Output of a DFT surrogate for possibly hypothetical materials (not calculations):

Q: What does ML-r²SCAN give for Sr3GaTiN4 (C2)?
A: The E$_{form}$ is -1.09 eV per atom.